HgCa₂ZnO₄ (P1) by ML-r2SCAN -> cohesive energy of the solid 4.24 eV atom⁻¹